Estimates for ideal, clean interfaces

Within estimated r²SCAN+rVV10, C40 niobium digermanide (101̄0) on rhombohedral silver indium oxide (011̄2) (remark: this method failed a lab check: work of separation) is found to have a work of separation per unit area of 1.94 J/m^2.
α-V₃S (110) on half-Heusler yttrium platinum antimonide (110) was studied in estimated r²SCAN+rVV10 (remark: this method failed a lab check: work of separation), where its work of separation per unit area equals 2.1 J/m^2.
tetragonal dicobalt boride (110) on orthorhombic scandium monosilicide (010) was studied in estimated r²SCAN+rVV10, where its work of separation per unit area equals 3.99 J/m^2.
Within estimated r²SCAN+rVV10, Sc(0001) on Al-ended Ti3AlC2(0001) (312 MAX structure) (remark: this method has passed no lab check, and failed one on pairs that react) is found to have an interface separation energy of 3.05 J/m^2.
tetragonal iron palladium (001) on rhombohedral Pd₂₀Te₇ (112̄0) was studied in estimated r²SCAN+rVV10, where its work of separation per unit area equals 3.45 J/m^2.
Within estimated r²SCAN+rVV10, hexagonal AuSn (0001) on cubic gallium antimonide (111)A (remark: this method failed a lab check: work of separation) is found to have a work of separation per unit area of 1.41 J/m^2.
cubic MgAg (100) on thortveitite-type indium disilicate (010) was studied in estimated r²SCAN+rVV10 (remark: this method failed a lab check: work of separation), where its work of separation per unit area equals 2.45 J/m^2.
orthorhombic dimolybdenum carbide (101) on rhombohedral KYS₂ (0001) was studied in estimated r²SCAN+rVV10 (remark: this method failed a lab check: work of separation), where its work of separation per unit area equals 0.52 J/m^2.
Within estimated r²SCAN+rVV10, orthorhombic rubidium trisulfide (010) on orthorhombic copper antimony disulfide (100) is found to have a work of separation per unit area of 0.42 J/m^2.
P-3m1 PdTe2(0001) on P63/mmc V2GaC(0001) was studied in estimated r²SCAN+rVV10, where its work of separation per unit area equals 2.94 J/m^2.
Within estimated r²SCAN+rVV10, body-centered tetragonal indium (110) on hexagonal tungsten carbide (112̄0) is found to have a work of separation per unit area of 2.44 J/m^2.
Within estimated r²SCAN+rVV10, rhombohedral calcium cyanamide (011̄2) on rhombohedral zinc hexafluorostannate (011̄2) is found to have a work of separation per unit area of 0.74 J/m^2.
Within estimated r²SCAN+rVV10, rhombohedral LiPb (101̄1) on orthorhombic palladium monogermanide (101) is found to have a work of separation per unit area of 1.72 J/m^2.
orthorhombic BaPd (010) on tetragonal Ca₄As₂O (001) was studied in estimated r²SCAN+rVV10 (remark: this method failed a lab check: work of separation), where its work of separation per unit area equals 0.98 J/m^2.
Within estimated r²SCAN+rVV10, P63/mmc CaIn2P2(10-12) on Fm-3m Na2Se(111) is found to have a work of separation per unit area of 0.47 J/m^2.
orthorhombic Ag₃Sn (001) on hexagonal boron nitride (0001) was studied in estimated r²SCAN+rVV10 (remark: this method failed a lab check: work of separation), where its work of separation per unit area equals 0.35 J/m^2.
cubic HfW₂ (100) on C49 zirconium disilicide (001) was studied in estimated r²SCAN+rVV10, where its work of separation per unit area equals 4.1 J/m^2.
Within estimated r²SCAN+rVV10, cubic niobium-tin (110) on B2 VTc (110) is found to have a work of separation per unit area of 5.03 J/m^2.
Within estimated r²SCAN+rVV10, hexagonal Pt₂B (0001) on orthorhombic distrontium silicide (100) (remark: this method failed a lab check: work of separation) is found to have a work of separation per unit area of 1.81 J/m^2.
Within estimated r²SCAN+rVV10, rhombohedral Ba₃As₂O₈ (011̄2) on cubic gallium nitride (110) is found to have a work of separation per unit area of 1.09 J/m^2.
Within estimated r²SCAN+rVV10, rhombohedral LaCuO₂ (011̄2) on tetragonal Sm₂O₂Te (103) is found to have a work of separation per unit area of 1.07 J/m^2.
silica (100) (P4₁2₁2) on cubic potassium hexachlorostannate (110) was studied in estimated r²SCAN+rVV10, where its work of separation per unit area equals 1.17 J/m^2.
Within estimated r²SCAN+rVV10, P63/mmc Er(10-10) on P63mc CdBr2(0001) (remark: this method failed a lab check: work of separation) is found to have a work of separation per unit area of 1.66 J/m^2.
Within estimated r²SCAN+rVV10, tetragonal diiron boride (001) on hexagonal rhenium (0001) is found to have a work of separation per unit area of 5.16 J/m^2.